| formula | symmetry | system | method | remark | result |
|---|---|---|---|---|---|
| Sc6Al2N | Fm-3m | (311) surface | ML-DFT-r2SCAN | - | electron work function 3.36 eV |
| NbPd$_{2}$Au | Pm, No. 6 | - | ML-DFT-r2SCAN | - | plasma frequency 4.24 eV |
| tetragonal Nb$_{5}$Te$_{4}$(110) deposited on cubic Al(100) | - | - | ML-r2SCAN+rVV10 | this method failed a lab check | interfacial work of separation 0.93 J/m² |
| GdInO3 | Pnma | - | ML-HSE06 with spin-orbit coupling where it matters, over all directions | - | effective mass of electrons 0.40 mₑ |
| (10$\bar{1}$) SiAs$_{4}$O$_{12}$ surface | P2$_{1}$/c, No. 14 | from the bulk band edges | ML-DFT-HSE06 | - | VBM depth below vacuum 10.54 eV |
| RbIn5S8 | C2/m | - | ML-DFT-r2SCAN | without LO-TO splitting | highest Γ-point phonon frequency 350 cm⁻¹ |
| Fe4CoSn | P4/mmm | - | ML-DFT-r2SCAN | - | bulk modulus B 144 GPa |
| (101) K2NiF4-type Sr$_{2}$MnO$_{4}$ surface | - | from the bulk band edges | ML-r2SCAN+U | - | VBM depth below vacuum 4.41 eV |
| NaTlNpCl6 | P-31c | - | ML-r2SCAN+U+rVV10 | - | estimated E$_{g}$ 2.08 eV |
| CsEr$_{6}$BI$_{12}$ | R$\bar{3}$, No. 148 | - | ML-r2SCAN+rVV10 | without LO-TO splitting | highest Γ-point phonon frequency 353 cm⁻¹ |
| LuBi16InAs6Te18 | P1 | - | ML-r2SCAN+rVV10 | - | bulk modulus B 31.2 GPa |
| Cu(001) on ThO2(110) (fluorite structure) | - | - | ML-r2SCAN+rVV10 with HSE06 band edges | - | n-type Schottky barrier 3.01 eV |
| AgNbO$_{3}$ | P4mm, No. 99 | - | ML-DFT-r2SCAN | - | isotopically pure average lattice thermal conductivity at 300 K (r2SCAN, BTE) 3.5 W/m-K |
| a-GeSbSe (atomic ratio Ge:Sb:Se = 37:26:37) | - | - | ML-r2SCAN+rVV10 | a learned potential made the glass | E$_{form}$ -0.03 eV per atom |
| RbGdZnSe$_{3}$ | Cm, No. 8 | - | ML-DFT-r2SCAN | - | static k value 11.0 |
| Zn3(AsO4)2 | P21/c | (010) surface | ML-r2SCAN+rVV10 | - | surface energy σ 0.79 J/m² |
| CrHg8P15 | P3m1 | - | an ML model of an optimally tuned hybrid with spin-orbit coupling | - | estimated E$_{g}$ 0.59 eV |
| MgPt2W | P4/mmm | - | ML-DFT-r2SCAN | - | estimated E$_{g}$ 0.00 eV |
| amorphous Y76La13B11 oxynitride with 71% N | - | - | ML-r2SCAN+rVV10 | a learned potential made the glass | density 5.10 g/cm3 |
| (110) ScPdBi surface | F$\bar{4}$3m, No. 216 | from the bulk band edges | ML-DFT-r2SCAN | - | VBM depth below vacuum 3.79 eV |
| monoclinic Nb$_{2}$O$_{5}$(100)/tetragonal CuAlTe$_{2}$(001) stack | - | - | ML-r2SCAN+rVV10 with HSE06 band edges | - | valence band offset ΔE$_{v}$ (positive if lower in CuAlTe$_{2}$) -2.88 eV |
| Ag7Nb8O24 | R3 | - | ML-DFT-r2SCAN | - | estimated E$_{g}$ 0.00 eV |
| amorphous Ni72Sn22Zr6 oxide | - | - | ML-r2SCAN+rVV10 | a learned potential made the glass | E$_{form}$ -1.74 eV per atom |
| Li$_{3}$GdS$_{3}$ | P$\bar{3}$1m, No. 162 | Li vacancy defect, in the growth regime where the defect forms most readily | ML-r2SCAN with HSE06 band edges | further charges may be stable | formation energy for E$_{F}$ in the middle of the band gap 0.28 eV |